Formula; Space group; Method; Result
Li2Ca2Ir3O10; I4/mmm; ML-r2SCAN meta-GGA; ε_2^inter(5 eV) 2.89
monoclinic MgP3W3; #15; ML-r2SCAN meta-GGA; ratio of absorption cross-section to particle volume for a small sphere suspended in water at wavelengths of 700 to 1350 nm 3.94 μm²/μm³